{"formula": "rhombohedral Bi14WO24", "sg": "R3", "case": "hydrogen in an interstitial position (H_i)", "xc": "an ML model of the study of a defect (r2SCAN, against HSE06's band edges)", "remark": "further charges may be stable", "defect's formation energy in mid-gap, under the growth that favours it [eV]": 0.17}
{"formula": "triclinic C10H24Cl3PtN", "sg": "P-1", "xc": "ML-r2SCAN+rVV10", "energy of formation [eV per atom]": -0.26}
{"formula": "orthorhombic K2BaAl6Se2O17", "sg": "Cmce", "xc": "ML-r2SCAN meta-GGA", "mean electron mass [electron masses]": 0.68}
{"formula": "triclinic C9H9NO3", "sg": "P-1", "case": "sulfur substitutional on nitrogen (S_N), in the growth that favours it most", "xc": "ML-r2SCAN with HSE06 band edges", "remark": "further charges may be stable", "formation energy with Fermi level in mid gap [eV]": 1.83}
{"formula": "Cs3K3Pu2F14", "sg": "C2/c", "xc": "ML-HSE06 hybrid DFT", "electronic permittivity": 2.11}
{"formula": "hexagonal Ta(CN2)N", "sg": "P-6m2", "xc": "ML-r2SCAN, quasi-harmonic to first order", "mean linear thermal expansion at 300 K by r2SCAN [10⁻⁶/K]": 4.6}
{"formula": "monoclinic CoCrF5 (001) surface", "sg": "C2/c", "case": "from the bulk band edges", "xc": "ML-HSE06 hybrid DFT", "ionization potential [eV]": 8.12}
{"formula": "monoclinic CuAgGa", "sg": "C2/m", "xc": "ML-r2SCAN meta-GGA", "plasma frequency [eV]": 7.41}